Predictions of a model fitted to DFT for materials that may not exist.

Compound, Space group, Method, Remark, Result
WIr/In2AsP(001) Schottky contact, -, ML-r²SCAN with HSE06 band edges, this method failed a lab check, n-type SBH 0.0 eV
melt-quenched amorphous Ga20Ge13Si14Te53, -, ML-hybrid DFT (HSE06), a learned potential made the glass, estimated bandgap without tail states 1.6 eV
LiMg2Al2PS4, Cmmm, ML-DFT (r2SCAN), -, bulk elastic modulus 64 GPa
MnAl2Ni2Se6, C2/m, ML-r²SCAN+rVV10, -, estimated Eg 0.2 eV